Crystal & Symmetry & Theory & Remark & Result \\
\hline
monoclinic Ta2O5(100)/cubic PbSe(100) heterostructure & - & ML-r2SCAN+rVV10 with HSE06 band edges & - & valence offset (film less substrate) -3.93 eV \\
Ga(010)–monolayer WSi2N4 interface & - & ML-r2SCAN+rVV10 with HSE06 band edges & this method failed a lab check & electron barrier 1.43 eV \\
Sr6Th3PaAl3Ge2O23 & P1, triclinic & ML-DFT (r2SCAN) & - & electronic permittivity by r2SCAN 3.95 \\
MgIr2Sn(101) surface & P4/mmm, tetragonal & ML-DFT (r2SCAN) & - & work function 4.30 eV \\